Properties predicted by machine learning (not calculations):

[ML-r²SCAN] amorphous SiO2/HfO2 with an oxide layer of 50% Lu and 50% Zr (remark: a learned potential made the glass; this method failed a lab check; the HfO2 is largely crystalline): ΔV_T = -0.143 V
[ML-r²SCAN] amorphous SiO2/HfO2 with an oxide layer of 75% Dy and 25% Tl (remark: a learned potential made the glass; this method failed a lab check; the HfO2 is largely crystalline): ΔV_T = -0.589 V
[ML-r²SCAN] SiO2/HfO2 (amorphous, oxide dipole layer with Sn/Yb = 75/25) (remark: a learned potential made the glass; this method failed a lab check; the HfO2 is largely crystalline): ΔV_T = -0.052 V
[ML-r²SCAN] SiO2/HfO2 (amorphous, oxide dipole layer with Ga/Ti = 50/50) (remark: a learned potential made the glass; this method failed a lab check; the HfO2 is largely crystalline): ΔV_T = 0.046 V
[ML-r²SCAN] SiO2/HfO2 (amorphous, oxide dipole layer with Cs/Sc = 75/25) (remark: a learned potential made the glass; this method failed a lab check; the HfO2 is largely crystalline): ΔV_T = -1.746 V
[ML-r²SCAN] amorphous SiO2/HfO2 with an oxide layer of Zr, at 10.9×10¹⁴ cations/cm² (remark: a learned potential made the glass; this method failed a lab check; the HfO2 is largely crystalline): ΔV_T = -0.091 V
[ML-r²SCAN] SiO2/HfO2 (amorphous, oxide dipole layer with Ac/Eu = 75/25) (remark: a learned potential made the glass; this method failed a lab check; the HfO2 is largely crystalline): ΔV_T = -0.587 V
[ML-r²SCAN] SiO2/HfO2 (amorphous, oxide dipole layer with Zr/Ge = 75/25) (remark: a learned potential made the glass; this method failed a lab check; the HfO2 is largely crystalline): ΔV_T = -0.095 V
[ML-r²SCAN] SiO2/HfO2 (amorphous, oxide dipole layer with Cs/Mg = 75/25) (remark: a learned potential made the glass; this method failed a lab check; the HfO2 is largely crystalline): ΔV_T = -1.871 V
[ML-r²SCAN] SiO2/HfO2 (amorphous, oxide dipole layer with Ge/Li = 75/25) (remark: a learned potential made the glass; this method failed a lab check; the HfO2 is largely crystalline): ΔV_T = -0.387 V
[ML-r²SCAN] SiO2/HfO2 (amorphous, oxide dipole layer with Li/Gd = 75/25) (remark: a learned potential made the glass; this method failed a lab check; the HfO2 is largely crystalline): ΔV_T = -0.772 V
[ML-r²SCAN] SiO2/HfO2 (amorphous, oxide dipole layer with Pb/Ga = 75/25) (remark: a learned potential made the glass; this method failed a lab check; the HfO2 is largely crystalline): ΔV_T = -0.769 V
[ML-r²SCAN] SiO2/HfO2 (amorphous, oxide dipole layer with Ag/Sr = 75/25) (remark: a learned potential made the glass; this method failed a lab check; the HfO2 is largely crystalline): ΔV_T = -1.058 V
[ML-r²SCAN] SiO2/HfO2 (amorphous, oxide dipole layer with Ag/Ba = 75/25) (remark: a learned potential made the glass; this method failed a lab check; the HfO2 is largely crystalline): ΔV_T = -1.099 V
[ML-r²SCAN] amorphous SiO2/HfO2 with an oxide layer of 50% Ce and 50% Li (remark: a learned potential made the glass; this method failed a lab check; the HfO2 is largely crystalline): ΔV_T = -0.726 V
[ML-r²SCAN] SiO2/HfO2 (amorphous, oxide dipole layer with Te/Al = 75/25) (remark: a learned potential made the glass; this method failed a lab check; the HfO2 is largely crystalline): ΔV_T = -0.661 V